Machine-learning estimates, not calculations

At the ML-estimated HSE06 level, one Be atom in an interstitial position with one Ca atom in place of a host Y atom as its nearest neighbour in bixbyite Y2O3 (remark: shallow levels aren't counted) shows a transition level above valence band (+1/-1) of 4.73 eV.

At the ML-estimated HSE06 level, substitutional Si on the O sublattice paired with Sr in place of one Hf atom in HfZrO4 (Pc) (an ordered alloy) shows a complex binding energy for total charge 0 of 1.45 eV.

According to ML-estimated HSE06, substitutional Si on the Ga site paired with the Ba-on-Ga substitution at nearest-neighbour distance in In0.5Ga0.5As, with In and Ga in alternate (001) planes (the real alloy is mostly random) has a binding energy at E_F = the valence band's top of 0.11 eV.

At the surrogate HSE06 level, the Li_i defect in the first coordination shell of an interstitial Hf atom in monoclinic HfO2 (remark: shallow levels aren't counted) shows a (+5/+4) level measured from the valence band maximum of 3.24 eV.

At the ML-estimated HSE06 level, Hf on Al's site next to interstitial Mn in w-AlN (remark: shallow levels aren't counted) shows a depth of the +2/+1 level below the CBM of 3.14 eV.

At the ML-HSE06 level, an Al atom occupying a C site paired with a Pd_C substitution in C (Fd-3m) shows a Fermi-level-dependent binding energy at the valence band's top of 3.94 eV.

According to surrogate HSE06, a complex of a Ge atom occupying an Al site and substitutional O on the Al sublattice in rhombohedral LaAlO3 has a binding energy (positive if they attract) (Ge_Al(0) + O_Al(-3) → Ge_Al–O_Al(-3)) of 0.37 eV.

At the ML-estimated HSE06 level, the -2 state of interstitial N in SiC (3C) shows a hopping barrier for long-range diffusion of 2.5 eV.

According to estimated HSE06, a nearest-neighbor pair of a Fe_i interstitial and an extra, interstitial Co atom in silicon has an energy released by the reaction Co_i(+1) + Fe_i(+1) → Co_i–Fe_i(+2) of -0.18 eV.

At the ML-predicted HSE06 level, substitutional B on the Mg site paired with substitutional Zn on the Mg site at nearest-neighbour distance in rock-salt MgO (remark: shallow levels aren't counted) shows a transition level above valence band (-1/-2) of 6.22 eV.

According to ML-HSE06, the Sn_Zn-V_Zn pair carrying total charge -2 in zinc-blende ZnTe has an energy barrier for diffusion (excluding formation) of 1.52 eV.

According to surrogate HSE06, a nearest-neighbor pair of N replacing an O atom and Ga at an O site in quartz (SiO2) (P3221) (remark: shallow levels aren't counted) has a thermodynamic charge transition level (+2/+1) from the valence band of 2.68 eV.